Predictions of a model fitted to DFT for real and hypothetical materials (not calculations)

| crystal | theory | remark | electron barrier from the first layer into the second [eV] |
|---|---|---|---|
| Ga0.4375In0.5625As/CdS interface on InP(001) | ML-HSE06 with spin–orbit coupling | this method failed a lab check | 0.10 |
| InP0.6875As0.3125/CdSe interface on In0.75Ga0.25As(110) | ML-HSE06 with spin–orbit coupling | this method failed a lab check | -0.04 |
| In0.9375Al0.0625As0.875Sb0.125/GaAs0.625Sb0.375 on GaSb(001) | ML-HSE06 with spin–orbit coupling | this method failed a lab check | 0.25 |
| Ga0.9375In0.0625Sb/Ga0.5Al0.5Sb interface on GaSb(110) | ML-HSE06 with spin–orbit coupling | this method failed a lab check | 0.42 |